Approximate values from a learned model for known or invented materials:

| formula | symmetry | case | method | remark | result |
|---|---|---|---|---|---|
| Ge(110)/CaAu5 interface | - | - | ML-r²SCAN with HSE06 band edges | this method failed a lab check | Schottky barrier to the conduction band 0.61 eV |
| Lu14IrS23 | P21/c | - | ML-GW (G0W0 from r²SCAN) | - | estimated energy band gap 1.17 eV |
| Ru-Rh compound Ru3Rh5 | Ibam | (101) surface plane | ML-r2SCAN | - | electron work function 4.95 eV |
| Ba2Pt6SiP | Pm-3 | - | ML-PBEsol | - | estimated energy band gap 0.00 eV |
| RhCuPdF6 (rhodium copper palladium fluoride) | C2/c | - | ML-r2SCAN | - | estimated energy band gap 0.15 eV |
| Ba3Au8Bi3 | R-3m | (0001) surface | ML-r2SCAN | - | r2SCAN Ead(CO) -0.53 eV |
| Ta4ZnN | P4/mcc | - | ML-r²SCAN, quasi-harmonic to first order | - | r2SCAN-calculated average linear thermal expansivity at T = 300 K 6.1 ppm/°C |
| HfMg3Ge4At18 (11-29) | P3 | - | ML-r2SCAN | - | surface energy per unit area 0.07 J m⁻² |
| Cu14GaSi (copper gallium silicide) | Amm2 | (011) surface plane | ML-r2SCAN | - | surface energy per unit area 1.51 J m⁻² |
| Fe6Ir5 | C2/m | Fe and Ir on each other's sites, charge: 0 | ML-r2SCAN | - | formation energy of a close antisite pair -0.03 eV |
| CdNb3KCs2Sb4 | Imm2 | - | ML-HSE06 | - | estimated energy band gap 0.20 eV |
| Fm-3m NbN(100) on R-3m RbTbS2(10-11) | - | - | ML-r²SCAN+rVV10 | this method failed a lab check | work of separation W_sep 0.52 J m⁻² |